1. Y₂CuGe in Amm2, (131) facet: ML-r²SCAN specific surface energy 1.14 J/m^2
2. MnCrWI₆F₅ in R-3: ML-r²SCAN+U shear modulus G 7.5 GPa
3. Rb₂HfBr₅F in I4mm: ML-HSE estimated band-gap energy 4.25 eV
4. amorphous Si₅₅N₄₅ (2.413 g/cm3): ML-r²SCAN+rVV10 (remark: a learned potential made the glass) Young modulus 157 GPa
5. orthorhombic AlInN₂(010) [wurtzite (10-10)] on top of anticotunnite Rb₂S(101): ML-r²SCAN+rVV10 (remark: this method failed a lab check) work of separation 0.81 J/m^2
6. (SeF₆)(F₂) in P-1, (010) facet: ML-r²SCAN+rVV10 specific surface energy 0.09 J/m^2
7. BaCuScS₃ in Cmcm, In_Ba: ML-HSE (remark: further charges may be stable) (0/+) defect level above the top of the valence band 0.68 eV
8. AlGaN₂(0001) covered by Ni₃Sn₄: ML-r²SCAN with HSE06 band edges (remark: this method failed a lab check) Schottky barrier to the conduction band 1.71 eV